# Machine-learning estimates

Formula, Symmetry, System, Theory, Remark, Result
La0.5Bi0.5Ga0.75In0.25O3/La0.5Bi0.5InO3 heterojunction grown on PbSnO3(001), -, -, an ML model of a dielectric-dependent hybrid with spin–orbit coupling, this method failed a lab check, electron barrier from the first layer into the second 0.29 eV
Mo2N3, Cm, "neutral N vacancy, N-rich", ML-r2SCAN, -, defect formation energy 1.65 eV
NiLa2O5, Pc, -, ML-r2SCAN+U, -, bulk modulus 122 GPa
Ti3Pt on ZnO(0001), -, -, ML-r2SCAN, -, interface energy -4.40 J/m²
W5Li2S12, P2, -, ML-DD-r2SCANH with spin-orbit coupling, -, estimated band gap 2.02 eV
V3SeBr7, Cm, -, ML-r2SCAN+U+rVV10, -, mean electron mass 8.5 electron masses
cubic ScPt(110) grown on tetragonal CuAl2(110), -, -, ML-r2SCAN+rVV10, this method failed a lab check, work of separation 2.65 J/m²
MgPt in contact with SiO2, -, -, ML-r2SCAN, a learned potential made the glass, unrelaxed work of separation 1.25 J/m²
"a-SnO2–In2O3–Nb2O5 (81.7 mol% SnO2, 11.8 mol% In2O3, 6.5 mol% Nb2O5)", -, -, ML-r2SCAN with HSE06's shift, a learned potential made the glass; this method failed a lab check, estimated Tauc gap 2.73 eV
amorphous Ge21Sb23As9Te47, -, -, an ML model of a learned potential, -, density 5.68 g/cm³
"SiO2/HfO2 (amorphous, oxide dipole layer with Sc/Pb = 50/50)", -, -, ML-r2SCAN, a learned potential made the glass; this method failed a lab check; the HfO2 is largely crystalline, threshold shift -0.568 V
film of YIn3 on 4H-SiC(000-1), -, -, ML-r2SCAN, -, interface energy 1.45 J/m²
Ir5NiCo4, P2/c, -, ML-r2SCAN, -, bulk modulus 274 GPa
Sm4SiSe4, I-42m, -, ML-r2SCAN+rVV10, 4f levels left out, estimated band gap 0.00 eV
Ni2Ga5Sc2Mg3Hf, P3m1, -, ML-r2SCAN, -, bulk modulus 91 GPa
K0.5Na0.5NbO3/Ba0.5Sr0.5TiO3 heterojunction grown on LSAT(001), -, -, an ML model of a dielectric-dependent hybrid with spin–orbit coupling, this method failed a lab check, hole barrier from the first layer into the second -0.35 eV